Approximate values from a learned model for possibly hypothetical materials (not simulated directly):

formula & symmetry & system & theory & remark & result \\
\hline
(0001)-oriented ZrSn2S6 surface & P-31m & - & ML-r2SCAN+rVV10 & - & surface energy 0.13 J/m2 \\
InTe & R3m & Cl at the Te position (Cl_Te) & ML-r2SCAN+rVV10 with HSE06 band edges & further charges may be stable & transition level above valence band (0/-1) 0.64 eV \\
(010)-oriented Li2Mg2SiTeS4 surface & Imm2 & - & ML-r2SCAN+rVV10 & - & surface energy 0.48 J/m2 \\
Ti15Mn2Si4B6 & Immm & - & ML-r2SCAN meta-GGA & - & bulk modulus 159 GPa \\
C15H9IF2O & P-1 & - & ML-HSE06 hybrid DFT & - & estimated band gap 3.47 eV \\
HfZrCl8 & C2 & - & ML-GW (G0W0 from r2SCAN) & - & estimated band gap 6.03 eV \\
Al3Sc (111) deposited on baddeleyite-type ZrO2 (001) & - & - & ML-r2SCAN+rVV10 & this method failed a lab check & work of separation 1.47 J/m² \\
SrMo2O2(P2O7)2 & P-43m & - & ML-r2SCAN+U and HSE06 & - & electronic permittivity 2.92 \\
half-Heusler LiAlGe (110)/orthorhombic Gd3NbO7 (100) interface & - & - & ML-r2SCAN+rVV10 & this method failed a lab check & work of separation 1.60 J/m² \\
SrRh6Ge3Si & P-6m2 & - & ML-r2SCAN meta-GGA & - & formation energy -0.75 eV/atom \\
Lu2TlBi3PHO9 & P-1 & - & ML-HSE06+D3 & - & estimated band gap 3.19 eV \\
interface between HfIr3 and GaAs (110) & - & - & ML-r2SCAN meta-GGA & - & interface energy 0.77 J/m² \\